Estimates for ideal, clean interfaces

Zn(101̄0) on SrPd₅(0001) was studied in ML-predicted r2SCAN+rVV10, where its work of separation (WoS) equals 3.46 J/m^2.
Within ML-predicted r2SCAN+rVV10, MnPt(101) on SnO₂(100) (remark: this method failed a lab check: work of separation) is found to have a work of separation (WoS) of 1.84 J/m^2.
LaMg₂(110) on HgIn(112̄0) was studied in ML-predicted r2SCAN+rVV10, where its work of separation (WoS) equals 1.99 J/m^2.
HfMo₂(100) on ZrAl₃(001) was studied in ML-predicted r2SCAN+rVV10, where its work of separation (WoS) equals 3.88 J/m^2.
MgAu(111) on Ti₅Al₂C₃(0001) was studied in ML-predicted r2SCAN+rVV10, where its work of separation (WoS) equals 3.13 J/m^2.
ScSi(001) on CaNb₂O₄(010) was studied in ML-predicted r2SCAN+rVV10 (remark: this method failed a lab check: work of separation), where its work of separation (WoS) equals 0.97 J/m^2.
InP(110) on ZrOS(110) was studied in ML-predicted r2SCAN+rVV10, where its work of separation (WoS) equals 1.31 J/m^2.
F-43m SiC(111)B on F-43m TmNiSb(110) was studied in ML-predicted r2SCAN+rVV10, where its work of separation (WoS) equals 2.8 J/m^2.